Surrogate-model predictions

According to ML-predicted DFT-HSE06, the Mg-Lu pair (Mg(Hf)–Lu(Hf)) in HfO2 (Pca2_1) (remark: shallow levels aren't counted) has a transition level above valence band (+1/0) of 0.63 eV.
At the surrogate DFT-HSE06 level, the C-N pair (C(i)–N(Al)) in wurtzite AlN (P6_3mc) shows a binding energy (positive if they attract) (N_Al(-2) + C_i(-1) → N_Al–C_i(-3)) of 3.47 eV.
At the ML-DFT-HSE06 level, Mg on C's site next to interstitial F in 4H-SiC (P63mc) shows a binding energy (positive if they attract) (Fermi level at mid-gap) of 1.53 eV.
According to surrogate DFT-HSE06, the Fe-Se pair (Fe(i)–Se(O)) in ceria (CeO2) (Fm-3m) (remark: shallow levels aren't counted) has a transition level above valence band (+1/0) of 2.98 eV.
According to surrogate DFT-r2SCAN, interstitial Fe diffusion in α-quartz SiO2 (charge state 0) has a migration barrier of 0.3 eV.
At the surrogate DFT-HSE06 level, the Pd-Ag pair (Pd(Si)–Ag(Si)) in Si-I shows a binding energy (positive if they attract) (between neutral defects) of 1.58 eV.
At the ML-estimated DFT-HSE06 level, interstitial Ti diffusion in wurtzite ZnO (charge state +4) shows a migration barrier of 1.48 eV.
According to ML-predicted DFT-HSE06, the O-Cl pair (O(Al)–Cl(O)) in α-Al2O3 (remark: shallow levels aren't counted) has a transition level above valence band (+3/+2) of 0.6 eV.